Machine-learning estimates, not calculations

formula	symmetry	case	method	result
InGaZnO4	P2/m, monoclinic	Re-for-In substitution next to a Hf-for-In substitution, ordered alloy	surrogate HSE06	binding energy (positive = bound) for (Hf_{In}-Re_{In}) (q = +1) from Hf_{In} (q = +1) + Re_{In} (q = 0) 0.2 eV
zincite (ZnO)	-	Cl at an interstitial site next to an O-site vacancy	surrogate HSE06	binding energy (positive = bound) for Fermi level in the middle of the gap 0.11 eV
alpha-GaN	-	Be at an interstitial site next to a Ga-site vacancy	ML-estimated HSE06	binding energy (positive = bound) for (V_{Ga}-Be_{i}) (q = +1) from V_{Ga} (q = -1) + Be_{i} (q = +2) 3.5 eV
h-BN	-	O at an interstitial site next to a Lu-for-B substitution	surrogate HSE06	binding energy (positive = bound) for (Lu_{B}-O_{i}) (q = 0) from Lu_{B} (q = 0) + O_{i} (q = 0) 1.85 eV
HfSiO4	I41/amd, tetragonal	Be at an interstitial site next to a Nb-for-Hf substitution	ML-estimated HSE06	binding energy (positive = bound) for (Nb_{Hf}-Be_{i}) (q = +3) from Nb_{Hf} (q = +1) + Be_{i} (q = +2) -0.64 eV
ordered Hf0.5Zr0.5O2	Pc, monoclinic	Sr-for-Hf substitution next to a Br-for-O substitution, ordered alloy	estimated HSE06	binding energy (positive = bound) for neutral defects 4.54 eV
monoclinic ZrO2	-	Si-for-O substitution next to a Cl-for-O substitution	estimated HSE06	binding energy (positive = bound) for (Cl_{O}-Si_{O}) (q = +1) from Cl_{O} (q = +1) + Si_{O} (q = 0) 0.63 eV
monoclinic HfO2	P21/c	Se on O's site next to interstitial Na	surrogate HSE06	binding energy (positive = bound) for (Se_{O}-Na_{i}) (q = +1) from Se_{O} (q = 0) + Na_{i} (q = +1) 0.16 eV
monoclinic Ga2O3	-	N at an interstitial site next to a Na-for-Ga substitution	ML-estimated HSE06	binding energy (positive = bound) for (Na_{Ga}-N_{i}) (q = -1) from Na_{Ga} (q = -2) + N_{i} (q = +1) 1.46 eV
rutile TiO2	-	Si-for-O substitution next to a F-for-O substitution	ML-predicted HSE06	binding energy (positive = bound) for (F_{O}-Si_{O}) (q = +7) from F_{O} (q = +1) + Si_{O} (q = +6) -0.08 eV
α-quartz GeO2	-	Ti-for-Ge substitution next to a Hf-for-Ge substitution	ML-HSE06	binding energy (positive = bound) for (Hf_{Ge}-Ti_{Ge}) (q = 0) from Hf_{Ge} (q = 0) + Ti_{Ge} (q = 0) 0.05 eV
diamond-cubic Ge	-	Te–vacancy pair	ML-estimated HSE06	binding energy (positive = bound) for (Te_{Ge}-V_{Ge}) (q = -2) from Te_{Ge} (q = +2) + V_{Ge} (q = -4) 2.7 eV
diamond cubic Si	Fd-3m, cubic	Mn at an interstitial site next to Al at a substitutional site	ML-predicted HSE06	binding energy (positive = bound) for neutral defects 1.69 eV
α-Al2O3	-	N-for-O substitution next to a Be-for-Al substitution	estimated HSE06	binding energy (positive = bound) for (Be_{Al}-N_{O}) (q = -2) from Be_{Al} (q = -1) + N_{O} (q = -1) -0.74 eV
Si2N2O	Cmc21, orthorhombic	P-for-Si substitution next to a La-for-Si substitution	ML-predicted HSE06	binding energy (positive = bound) for (La_{Si}-P_{Si}) (q = -2) from La_{Si} (q = -1) + P_{Si} (q = -1) 0.18 eV
cubic CaF2	-	Ca-site vacancy next to a Sr-for-Ca substitution	ML-HSE06	binding energy (positive = bound) for (Sr_{Ca}-V_{Ca}) (q = +1) from Sr_{Ca} (q = 0) + V_{Ca} (q = +1) 0.51 eV